Estimated by a model fitted to DFT

According to estimated r²SCAN+rVV10, SrPd2 (111) [Fd-3m]/gallium arsenate (01-12) [P3121] (remark: this method failed a lab check: work of separation) has a work per unit area to separate the interface into two free surfaces of 1.76 J/m2. At the estimated r²SCAN+rVV10 level, Pm-3n Nb3Ge(100) on R-3m BaSiF6(10-10) (remark: this method failed a lab check: work of separation) shows a work per unit area to separate the interface into two free surfaces of 0.64 J/m2. At the estimated r²SCAN+rVV10 level, SrN2O6 (100) [Pa-3]/gallium nitride (11-20) [P63mc] shows a work per unit area to separate the interface into two free surfaces of 0.55 J/m2. According to estimated r²SCAN+rVV10, rhodium (110) [Fm-3m]/Sr2Ru3O10 (100) [C2/m] has a work per unit area to separate the interface into two free surfaces of 2.1 J/m2. According to estimated r²SCAN+rVV10, Re(0001) on TaB(111) (CrB structure) (remark: this method has passed no lab check, and failed one on pairs that react) has a reversible work per unit area to separate the interface into two free surfaces of 5.12 J/m2. According to estimated r²SCAN+rVV10, Cmcm TaB(001) on Fd-3m MgCu2(111) has a work per unit area to separate the interface into two free surfaces of 3.89 J/m2. According to estimated r²SCAN+rVV10, Pmmn Cu3Al(100) on I4/mmm Pa(101) has a work per unit area to separate the interface into two free surfaces of 3.29 J/m2. At the estimated r²SCAN+rVV10 level, indium (101) [I4/mmm]/KErTe2 (10-11) [R-3m] (remark: this method failed a lab check: work of separation) shows a work per unit area to separate the interface into two free surfaces of 0.38 J/m2. At the estimated r²SCAN+rVV10 level, chromium aluminum carbide (0001) [P63/mmc]/gadolinium titanate (100) [Fd-3m] (remark: this method failed a lab check: work of separation) shows a work per unit area to separate the interface into two free surfaces of 1.82 J/m2. At the estimated r²SCAN+rVV10 level, CoAl(110) on BaO-ended BaSnO3(001) (cubic perovskite structure) (remark: this method failed a lab check: a work of adhesion's change between two substrates) shows a reversible work per unit area to separate the interface into two free surfaces of 0.8 J/m2. According to estimated r²SCAN+rVV10, tantalum phosphide (001) [I41md]/FeAl6 (001) [Cmcm] has a work per unit area to separate the interface into two free surfaces of 4.18 J/m2. At the estimated r²SCAN+rVV10 level, RuAl(110) on TaN-ended TaN(10−11) (tungsten carbide structure) (remark: this method has passed no lab check, and failed one on pairs that react) shows a reversible work per unit area to separate the interface into two free surfaces of 3.82 J/m2. According to estimated r²SCAN+rVV10, Ru2Si (001) [Pnma]/lanthanum oxyselenide (01-11) [P-3m1] (remark: this method failed a lab check: work of separation) has a work per unit area to separate the interface into two free surfaces of 1.23 J/m2. At the estimated r²SCAN+rVV10 level, Pca21 PtGeSe(100) on P63/mmc AgAlO2(10-10) shows a work per unit area to separate the interface into two free surfaces of 1.02 J/m2. According to estimated r²SCAN+rVV10, aluminum diboride (10-11) [P6/mmm]/LaMg3 (110) [Fm-3m] has a work per unit area to separate the interface into two free surfaces of 2.27 J/m2. According to estimated r²SCAN+rVV10, Pbcm TlF(100) on Fm-3m KF(100) has a work per unit area to separate the interface into two free surfaces of 0.25 J/m2. At the estimated r²SCAN+rVV10 level, BiTi8O7 (010) [Cmmm]/HoRh (110) [Pm-3m] shows a work per unit area to separate the interface into two free surfaces of 2.15 J/m2. At the estimated r²SCAN+rVV10 level, YGe (001) [Cmcm]/thallium bismuth sulfide (0001) [R-3m] (remark: this method failed a lab check: work of separation) shows a work per unit area to separate the interface into two free surfaces of 0.69 J/m2. According to estimated r²SCAN+rVV10, PtAl (110) [P213]/praseodymium dihydride (110) [Fm-3m] has a work per unit area to separate the interface into two free surfaces of 2.37 J/m2. According to estimated r²SCAN+rVV10, neodymium monoselenide (100) [Fm-3m]/uranium trioxide (110) [Pm-3m] (remark: this method failed a lab check: work of separation) has a work per unit area to separate the interface into two free surfaces of 1.92 J/m2. According to estimated r²SCAN+rVV10, RbSmS2 (0001) [R-3m]/tin disulfide (0001) [P-3m1] has a work per unit area to separate the interface into two free surfaces of 0.3 J/m2. According to estimated r²SCAN+rVV10, rhodium (111) bonded to magnesium silicon nitride (100) (β-NaFeO2 structure) (remark: this method failed its lab check) has a reversible work per unit area to separate the interface into two free surfaces of 2.61 J/m2. At the estimated r²SCAN+rVV10 level, Cmcm ScSi(111) on Cmcm VB(010) shows a work per unit area to separate the interface into two free surfaces of 3.64 J/m2. At the estimated r²SCAN+rVV10 level, zirconium (10-10) [P63/mmc]/gadolinium antimonide (100) [Fm-3m] shows a work per unit area to separate the interface into two free surfaces of 2.61 J/m2.